Estimates from a network trained on simulations for real and hypothetical materials (not calculations).

With ML-r²SCAN, we obtain for trigonal AlMg2Sc3 (P-3m1, No. 164) a bulk modulus B0 of 61 GPa. Calculations on tetragonal Rh4CuSi (I4/mcm, No. 140) with ML-r²SCAN yield a bulk modulus B0 of 236 GPa.